Estimates from a network trained on simulations for possibly hypothetical materials:

Crystal & Theory & Remark & Result \\
\hline
GaAs/Si0.21875Ge0.6875Sn0.09375 on Si(001) & ML-HSE06+SOC & this method failed a lab check & conduction band offset of Si$_{0.21875}$Ge$_{0.6875}$Sn$_{0.09375}$ with respect to GaAs -0.15 eV \\
MgSeTe (Te content 6.25%)–In$_{0.8125}$Ga$_{0.1875}$As$_{0.8125}$Sb$_{0.1875}$ heterointerface, pseudomorphic on InAs(110) & ML-HSE06+SOC & this method failed a lab check & conduction band offset of In$_{0.8125}$Ga$_{0.1875}$As$_{0.8125}$Sb$_{0.1875}$ with respect to MgSe$_{0.9375}$Te$_{0.0625}$ -1.17 eV \\
In$_{0.3125}$Ga$_{0.6875}$As$_{0.6875}$P$_{0.3125}$–Zn$_{0.9375}$Mg$_{0.0625}$S$_{0.3125}$Se$_{0.6875}$ heterointerface, pseudomorphic on GaAs(001) & ML-HSE06+SOC & this method failed a lab check & conduction band offset of Zn$_{0.9375}$Mg$_{0.0625}$S$_{0.3125}$Se$_{0.6875}$ with respect to In$_{0.3125}$Ga$_{0.6875}$As$_{0.6875}$P$_{0.3125}$ 0.27 eV \\
In$_{0.1875}$Al$_{0.125}$Ga$_{0.6875}$As–InGaAs (In content 18.75%) heterointerface, pseudomorphic on GaAs(001) & ML-HSE06+SOC & this method failed a lab check & conduction band offset of In$_{0.1875}$Ga$_{0.8125}$As with respect to In$_{0.1875}$Al$_{0.125}$Ga$_{0.6875}$As -0.13 eV \\
In0.6875Al0.3125As0.8125P0.1875/CdS on InP(001) & ML-HSE06+SOC & this method failed a lab check & conduction band offset of CdS with respect to In$_{0.6875}$Al$_{0.3125}$As$_{0.8125}$P$_{0.1875}$ -0.30 eV \\
Si0.21875Ge0.78125/Si0.71875Ge0.28125 on Si0.5Ge0.5(001) & ML-HSE06+SOC & this method failed a lab check & conduction band offset of Si$_{0.71875}$Ge$_{0.28125}$ with respect to Si$_{0.21875}$Ge$_{0.78125}$ -0.37 eV \\
ZnS/AlAs0.875Sb0.125 on GaAs(001) & ML-HSE06+SOC & this method failed a lab check & conduction band offset of AlAs$_{0.875}$Sb$_{0.125}$ with respect to ZnS 0.08 eV \\
InAlAs (In content 31.25%)–AlGaSb (Al content 6.25%) heterointerface, pseudomorphic on AlAs$_{0.625}$Sb$_{0.375}$(001) & ML-HSE06+SOC & this method failed a lab check & conduction band offset of Al$_{0.0625}$Ga$_{0.9375}$Sb with respect to In$_{0.3125}$Al$_{0.6875}$As 0.07 eV \\
Si0.125Ge0.875/Ge on GaP0.875Sb0.125(001) & ML-HSE06+SOC & this method failed a lab check & conduction band offset of Ge with respect to Si$_{0.125}$Ge$_{0.875}$ 0.00 eV \\
InAlP (In content 87.5%)–AlGaAs (Al content 68.75%) heterointerface, pseudomorphic on GaAs(001) & ML-HSE06+SOC & this method failed a lab check & conduction band offset of Al$_{0.6875}$Ga$_{0.3125}$As with respect to In$_{0.875}$Al$_{0.125}$P 0.28 eV \\
InGaAs (In content 12.5%)–AlGaAs (Al content 62.5%) heterointerface, pseudomorphic on AlAs(001) & ML-HSE06+SOC & this method failed a lab check & conduction band offset of Al$_{0.625}$Ga$_{0.375}$As with respect to In$_{0.125}$Ga$_{0.875}$As 0.47 eV \\
GaAs–In$_{0.625}$Al$_{0.25}$Ga$_{0.125}$P heterointerface, pseudomorphic on GaAs(001) & ML-HSE06+SOC & this method failed a lab check & conduction band offset of In$_{0.625}$Al$_{0.25}$Ga$_{0.125}$P with respect to GaAs 0.24 eV \\
In$_{0.3125}$Ga$_{0.6875}$As$_{0.75}$Sb$_{0.25}$–Zn$_{0.5625}$Mg$_{0.4375}$S$_{0.125}$Se$_{0.6875}$Te$_{0.1875}$ heterointerface, pseudomorphic on Zn$_{0.875}$Cd$_{0.125}$Se(001) & ML-HSE06+SOC & this method failed a lab check & conduction band offset of Zn$_{0.5625}$Mg$_{0.4375}$S$_{0.125}$Se$_{0.6875}$Te$_{0.1875}$ with respect to In$_{0.3125}$Ga$_{0.6875}$As$_{0.75}$Sb$_{0.25}$ 0.52 eV \\
Zn0.5Cd0.5Se/AlAs0.0625Sb0.9375 on In0.625Al0.375As(001) & ML-HSE06+SOC & this method failed a lab check & conduction band offset of AlAs$_{0.0625}$Sb$_{0.9375}$ with respect to Zn$_{0.5}$Cd$_{0.5}$Se 0.85 eV \\
InAlAs (In content 75%)–In$_{0.3125}$Al$_{0.4375}$Ga$_{0.25}$As$_{0.5}$Sb$_{0.5}$ heterointerface, pseudomorphic on InAs$_{0.375}$Sb$_{0.625}$(110) & ML-HSE06+SOC & this method failed a lab check & conduction band offset of In$_{0.3125}$Al$_{0.4375}$Ga$_{0.25}$As$_{0.5}$Sb$_{0.5}$ with respect to In$_{0.75}$Al$_{0.25}$As 0.49 eV \\
InAsP (P content 43.75%)–In$_{0.125}$Al$_{0.75}$Ga$_{0.125}$As$_{0.6875}$Sb$_{0.3125}$ heterointerface, pseudomorphic on InAs(001) & ML-HSE06+SOC & this method failed a lab check & conduction band offset of In$_{0.125}$Al$_{0.75}$Ga$_{0.125}$As$_{0.6875}$Sb$_{0.3125}$ with respect to InAs$_{0.5625}$P$_{0.4375}$ 0.84 eV \\
InAlAs (In content 87.5%)–InAlAs (In content 81.25%) heterointerface, pseudomorphic on GaSb(110) & ML-HSE06+SOC & this method failed a lab check & conduction band offset of In$_{0.8125}$Al$_{0.1875}$As with respect to In$_{0.875}$Al$_{0.125}$As 0.06 eV \\
AlAsP (P content 31.25%)–InAlAs (In content 43.75%) heterointerface, pseudomorphic on Si(001) & ML-HSE06+SOC & this method failed a lab check & conduction band offset of In$_{0.4375}$Al$_{0.5625}$As with respect to AlAs$_{0.6875}$P$_{0.3125}$ 0.20 eV \\
In$_{0.75}$Ga$_{0.25}$As$_{0.75}$Sb$_{0.25}$–ZnTe heterointerface, pseudomorphic on InP$_{0.5}$Sb$_{0.5}$(110) & ML-HSE06+SOC & this method failed a lab check & conduction band offset of ZnTe with respect to In$_{0.75}$Ga$_{0.25}$As$_{0.75}$Sb$_{0.25}$ 1.48 eV \\
AlAs–InAlP (In content 31.25%) heterointerface, pseudomorphic on InP(001) & ML-HSE06+SOC & this method failed a lab check & conduction band offset of In$_{0.3125}$Al$_{0.6875}$P with respect to AlAs -0.12 eV \\
In0.1875Al0.8125As/In0.3125Ga0.6875As0.6875P0.3125 on In0.625Al0.375As(001) & ML-HSE06+SOC & this method failed a lab check & conduction band offset of In$_{0.3125}$Ga$_{0.6875}$As$_{0.6875}$P$_{0.3125}$ with respect to In$_{0.1875}$Al$_{0.8125}$As -0.59 eV \\
SiGe (Ge content 90.625%)–Si$_{0.625}$Ge$_{0.25}$Sn$_{0.125}$ heterointerface, pseudomorphic on Ge(110) & ML-HSE06+SOC & this method failed a lab check & conduction band offset of Si$_{0.625}$Ge$_{0.25}$Sn$_{0.125}$ with respect to Si$_{0.09375}$Ge$_{0.90625}$ -0.18 eV \\
In$_{0.1875}$Ga$_{0.8125}$As$_{0.4375}$Sb$_{0.5625}$–InP heterointerface, pseudomorphic on GaAs(001) & ML-HSE06+SOC & this method failed a lab check & conduction band offset of InP with respect to In$_{0.1875}$Ga$_{0.8125}$As$_{0.4375}$Sb$_{0.5625}$ -0.20 eV \\
CdSe–MgSe heterointerface, pseudomorphic on InP(001) & ML-HSE06+SOC & this method failed a lab check & conduction band offset of MgSe with respect to CdSe 1.31 eV \\